Machine-learning estimates, not calculations

Within surrogate r2SCAN+rVV10, trigonal Ti2O (0001) on hexagonal Hf5Al3N (10-10) is found to have a W_sep of 4.02 J m-2.
a film of Co (0001) on Si-ended V3Si (111) (A15 structure) was studied in surrogate r2SCAN+rVV10 (remark: this method has passed no lab check, and failed one on pairs that react), where its W_sep equals 4.29 J m-2.
Within surrogate r2SCAN+rVV10, tetragonal Hf3Te2 (001) on fluorite-type NiSi2 (111) is found to have a W_sep of 0.45 J m-2.
Within surrogate r2SCAN+rVV10, Fm-3m HgF2(100) on R-3m NaHoS2(10-14) is found to have a W_sep of 1.49 J m-2.
Within surrogate r2SCAN+rVV10, cubic TmAu (100) on rhombohedral AlF3 (01-12) (remark: this method failed a lab check: work of separation) is found to have a W_sep of 1.37 J m-2.
Within surrogate r2SCAN+rVV10, tetragonal AlGaAs2 (001) [zincblende (100)] on kesterite Cu2ZnSnS4 (100) is found to have a W_sep of 1.04 J m-2.
Within surrogate r2SCAN+rVV10, orthorhombic Y4C5 (010) on monoclinic MgV2O6 (001) (remark: this method failed a lab check: work of separation) is found to have a W_sep of 2.65 J m-2.
Within surrogate r2SCAN+rVV10, hexagonal Mo2GaC (0001) on tetragonal CuInS2 (110) (remark: this method failed a lab check: work of separation) is found to have a W_sep of 2.96 J m-2.
Within surrogate r2SCAN+rVV10, P213 CoSi(100) on Fm-3m AgCl(100) (remark: this method failed a lab check: work of separation) is found to have a W_sep of 1.19 J m-2.
hexagonal Hf5Ge3 (10-10) on fcc Ag (100) was studied in surrogate r2SCAN+rVV10, where its W_sep equals 2.73 J m-2.
Within surrogate r2SCAN+rVV10, monoclinic Co2Al9 (001) on cubic RuAl (110) is found to have a W_sep of 4.25 J m-2.
cubic YMg (111) on orthorhombic PtGe2 (101) was studied in surrogate r2SCAN+rVV10, where its W_sep equals 3.03 J m-2.